{"compound": "Sr3P2", "space_group": "Ia-3", "method": "ML-r2SCAN+rVV10 shifted to the HSE06 gap", "onset of direct absorption at 10 per μm [eV]": 2.74}
{"compound": "Li3GeTeSe2", "space_group": "P2_1/c", "method": "ML-r2SCAN+rVV10 shifted to the HSE06 gap", "onset of direct absorption at 10 per μm [eV]": 2.90}
{"compound": "TlO2", "space_group": "C2/c", "method": "ML-r2SCAN shifted to the HSE06 gap", "onset of direct absorption at 10 per μm [eV]": 2.31}
{"compound": "C24H34O2S2", "space_group": "P-1", "method": "ML-r2SCAN+rVV10 shifted to the HSE06 gap", "onset of direct absorption at 10 per μm [eV]": 4.06}
{"compound": "Ag3NbTe4", "space_group": "P-43m", "method": "ML-r2SCAN+rVV10 shifted to the HSE06 gap", "onset of direct absorption at 10 per μm [eV]": 2.43}
{"compound": "Ba3CoO5", "space_group": "I4/mcm", "method": "ML-r2SCAN+U shifted to the HSE06 gap", "onset of direct absorption at 10 per μm [eV]": 2.51}
{"compound": "Sc3SbO7", "space_group": "Cmcm", "method": "ML-r2SCAN shifted to the HSE06 gap", "onset of direct absorption at 10 per μm [eV]": 5.84}
{"compound": "Rb2CdSiSe2S2", "space_group": "Fmm2", "method": "ML-r2SCAN shifted to the HSE06 gap", "onset of direct absorption at 10 per μm [eV]": 4.34}